Output of a DFT surrogate for real and hypothetical materials

* rhombohedral SrFe<sub>8</sub>Ni<sub>4</sub>B<sub>6</sub> [#166]: ML-DFT-r2SCAN E<sub>f</sub> -0.18 eV per atom
* AcPd2As2 [I4/mmm]: ML-DFT-r2SCAN estimated electronic band gap 0.00 eV
* cubic AcOCl [#216]: ML-DFT-r2SCAN κ<sub>L</sub> (avg., isotopically pure, 300 K, r2SCAN-BTE) 8.3 W/mK
* film of ZnSe(110) [F-43m] on AgYTe<sub>2</sub>(100) [P-42<sub>1</sub>m]: ML-r2SCAN+rVV10 with HSE06 band edges VBO (film relative to the substrate) -0.81 eV
* Mg2Si2AsP3 [C2], Al on Mg's site: ML-DFT-HSE06 (remark: further charges may be stable) charge-state transition level (+1/0) referenced to the VBM 1.89 eV
* W2TeSe3 [P63/mmc]: ML-DFT-HSE06 estimated electronic band gap 1.35 eV
* orthorhombic Cd<sub>3</sub>BeS<sub>4</sub> [#31]: ML-r2SCAN+rVV10 estimated electronic band gap 2.17 eV
* junction between SrZrO<sub>3</sub> and AgTa<sub>0.25</sub>Sb<sub>0.75</sub>O<sub>3</sub> on a (001) BaTiO<sub>3</sub> substrate: an ML model of a dielectric-dependent hybrid+SOC (remark: this method failed a lab check) CBO (second layer relative to the first layer) -2.99 eV